Crystal	Space group	System	Theory	Remark	Result
ScInCrF6	C2	F migration by the interstitial mechanism, charge: -1, path: the easiest	ML-r²SCAN+U on a learned potential's paths	-	migration barrier E_m 0.44 eV
AmCdSiSbO7	Imma, #74	-	ML-r²SCAN	-	estimated band gap E_g 0.38 eV
amorphous aluminum tin phosphorus tantalum oxide (Al0.39Sn0.3P0.27Ta0.04O1.96)	-	-	ML-r²SCAN+rVV10	a learned potential made the glass	density ρ 4.21 g/cm³
CaOHI	C2/m, #12	(112) facet	ML-r²SCAN+rVV10	-	surface formation energy 0.32 J m⁻²
Ba2SrY2Zr9Sc4O30	P-1	Ru on O's site	ML-HSE06	further charges may be stable	acceptor ionization energy (0/-1) 3.45 eV
Au3Bi on amorphous HfO2	-	-	ML-r²SCAN	a learned potential made the glass	work per unit area to separate the interface without relaxation 0.49 J m⁻²
Cu(110)/1L ZrNCl contact	-	-	ML-r²SCAN+rVV10	-	energy per unit area to separate the interface into unrelaxed slabs 0.51 J m⁻²
CuB3P2Te2	P-4m2	(100) surface	ML-r²SCAN	-	surface formation energy 0.65 J m⁻²
Nb9Te8	P1	-	ML-r²SCAN+rVV10, from the Fermi surface	-	⟨ω_p⟩ 1.22 eV
NbTaNa2O6	R3, #146	-	ML-HSE06	-	low-frequency dielectric constant 29.5
InGaP (In content 68.75%)/GaAsSb (Sb content 87.5%) heterojunction grown on InAs(001)	-	-	ML-HSE06 + SOC	this method failed a lab check	ΔE_c (GaAs0.125Sb0.875 relative to In0.6875Ga0.3125P) 0.33 eV
nickel	P6_3/mmc, #194	dilute Ti dopant	ML-r²SCAN	-	heat of solution ΔH_sol from the pure element -1.48 eV
V3Ga2N	P4132	(211) surface	an ML model of the study of adsorption in HSE06+D4 (starting from r²SCAN+rVV10's structures)	-	C* adsorption energy ΔE_ads (hybrid DFT, HSE06+D4) 1.28 eV
Ga2Rh2Ba	I4/mmm, #139	(Ga_Rh + Rh_Ga) defect complex, charge: 0	ML-r²SCAN	-	defect formation energy E_form of a closely spaced antisite pair 2.52 eV
Sc2DyCsSe5	Pnma, #62	temperature: 300	ML-r²SCAN+rVV10	-	direction-averaged phonon thermal conductivity of the isotopically pure crystal at 300 K from the Boltzmann transport equation with r2SCAN 1.28 W/mK
Li6TeS2	P-1, #2	(001) facet	ML-r²SCAN+rVV10	-	VBM depth below vacuum 4.71 eV
PtAl4Sc3Zr2Y	Imma, #74	-	ML-r²SCAN	-	modulus of elasticity in shear 55 GPa
CdPbO2	P3m1, #156	-	ML-B3LYP	-	low-frequency dielectric constant 15.1
Zr9La3C16N4	Fm-3m, #225	-	ML-r²SCAN	-	B_0 201 GPa
Ba3SnO4	Cmmm	Ba on Sn's site, in the growth that favours it most	ML-r²SCAN with HSE06 band edges	further charges may be stable	formation energy for E_F in the middle of the band gap 0.25 eV
Nb3GdO6	R3, #146	-	ML-r²SCANh	-	low-frequency dielectric constant 15.6
N in Au at 750 K	-	-	ML-r²SCAN	-	Gibbs energy of GB segregation -0.31 eV
MgB2O4	Cmce	-	ML-r²SCAN	-	orientation-averaged linear expansion coefficient α(300 K) 6.9 ppm/°C
Eu2AuGa3As4	P-4m2	-	ML-r²SCAN	-	formation energy from the elements -0.67 eV atom⁻¹
Gd3O4Br	Cmcm, #63	-	ML-r²SCAN	-	direction-averaged phonon thermal conductivity of the isotopically pure crystal at 300 K from the Boltzmann transport equation with r2SCAN 4.7 W/mK
amorphous silicon germanium boron oxide (Si0.61Ge0.32B0.07O1.965)	-	-	ML-r²SCAN+rVV10	a learned potential made the glass	Young's modulus 56 GPa
In in Co at 750 K	-	-	ML-r²SCAN	-	Gibbs energy of GB segregation -0.68 eV
amorphous SiO2/HfO2 with a mixed-oxide dipole layer (50% Ge, 50% Na)	-	-	ML-r²SCAN	a learned potential made the glass; this method failed a lab check; the HfO2 is largely crystalline	V_th shift -0.867 V
Zr4SnSr23O32	Cmmm, #65	(201) facet	ML-r²SCAN	-	surface formation energy 0.63 J m⁻²
Fm-3m Al(111)/R-3m B6O(0001) interface	-	-	ML-r²SCAN+rVV10 with HSE06 band edges	this method failed a lab check	electron barrier height 0.08 eV
GeAsS	Pnna, #52	phosphorus incorporated on the sulfur sublattice	ML-HSE06	further charges may be stable	charge-state transition level (+1/0) referenced to the VBM 0.77 eV
W2ZnCuO8	P1, #1	(011) facet	ML-r²SCAN	-	surface formation energy 0.69 J m⁻²